Estimates from a network trained on simulations (not calculations):

Lu2Ge2O7(1 1 0) surface [C2/m] | ML-r2SCAN+rVV10 | ionization energy 7.12 eV
Y2NBr2Cl(0 1 0) surface [Ibam] | ML-r2SCAN+rVV10 | ionization energy 6.68 eV
Tm2B2Sb2O11(0 0 1) surface [Amm2] | ML-r2SCAN meta-GGA (remark: 4f levels left out) | ionization energy 6.87 eV
K3AlIn2Cu6O12 [P3m1], (0001) surface | ML-r2SCAN meta-GGA | ionization energy 1.59 eV
Hf2ScTa5PbO19(1 1 0) surface [P-1] | ML-r2SCAN meta-GGA | ionization energy 7.12 eV
HfSn2O4 [P42/mbc], (110) surface | ML-r2SCAN meta-GGA | ionization energy 4.89 eV
NaLaS2(2 1 0) surface [P2_13] | ML-r2SCAN+rVV10 | ionization energy 4.88 eV
C10H26O6P2Sn(1 0 1) surface [P-1] | ML-r2SCAN+rVV10 | ionization energy 5.72 eV
Ba2Ta2O7(0 0 1) surface [Cmcm] | ML-r2SCAN+rVV10 | ionization energy 5.95 eV
Na2In2SiSe6(1 0 1) surface [Cc] | ML-r2SCAN meta-GGA | ionization energy 5.49 eV
LiLa2ReO6 [P21/c], (011) surface | ML-r2SCAN meta-GGA | ionization energy 2.58 eV
SnSe(1 0 1) surface [Pnnm] | ML-r2SCAN meta-GGA | ionization energy 4.81 eV
PBrClF(02-21) surface [R3m] | ML-r2SCAN meta-GGA | ionization energy 7.05 eV
Cs2AlYS4(0 0 1) surface [Fddd] | ML-r2SCAN+rVV10 | ionization energy 4.47 eV
SrAu2Se2(2 1 0) surface [Pnma] | ML-r2SCAN meta-GGA | ionization energy 4.95 eV
La4Co3FeO12(1 0 0) surface [P-1] | ML-r2SCAN+U | ionization energy 5.50 eV
KNbSn2Se7(1 0 0) surface [P4bm] | ML-r2SCAN meta-GGA | ionization energy 5.48 eV
Na3AlS3(0001) surface [P6_3/m] | ML-r2SCAN meta-GGA | ionization energy 5.37 eV
Ti2ZrO5S(1 0 0) surface [P2_1/c] | ML-r2SCAN+rVV10 | ionization energy 7.13 eV
Tl8Zn3PbCl16(1 0 1) surface [Pnma] | ML-r2SCAN+rVV10 | ionization energy 6.39 eV
Cs3LaPu2S6(2 0 -1) surface [C2/m] | ML-r2SCAN+rVV10 | ionization energy 2.20 eV
Lu2Bi2Th3O12(1 0 -2) surface [P-1] | ML-r2SCAN meta-GGA | ionization energy 5.40 eV
Na2HgSe(1 1 1) surface [Fm-3m] | ML-r2SCAN+rVV10 | ionization energy 3.85 eV
InSiGeSb(0 1 0) surface [Pmn2_1] | ML-r2SCAN+rVV10 | ionization energy 4.47 eV